Rough figures, taken from calculations and perturbed at random.

The approximate r2SCAN number for the ΔG_seg (bulk → GB) of Ti alloyed with Si (T = 400 K) is -0.31 eV.
In approximate r2SCAN, the ΔG_seg (bulk → GB) associated with Al alloyed with Sc (T = 600 K) is about -0.7 eV.
According to approximate r2SCAN, the ΔG_seg (bulk → GB) for Cu alloyed with Ti (T = 900 K) equals -0.26 eV.
For the ΔG_seg (bulk → GB) of Au alloyed with Zn (T = 450 K), approximate r2SCAN yields about -0.34 eV.
Approximate r2SCAN ΔG_seg (bulk → GB) for W alloyed with Te (T = 650 K): -1.90 eV.
Result for Ru alloyed with Sr (T = 400 K), approximate r2SCAN level, ΔG_seg (bulk → GB): -0.86 eV.
With exchange and correlation described by approximate r2SCAN, the ΔG_seg (bulk → GB) for Co alloyed with Te (T = 800 K) is about -0.85 eV.
At the approximate r2SCAN level, the ΔG_seg (bulk → GB) for Sn in hcp Co at 700 K is about -0.60 eV.
We consider Au alloyed with Pt (T = 850 K), for which the approximate r2SCAN ΔG_seg (bulk → GB) is about -0.01 eV.
The value we adopt for the approximate r2SCAN ΔG_seg (bulk → GB) of Ti alloyed with Na (T = 800 K) is about -0.18 eV.
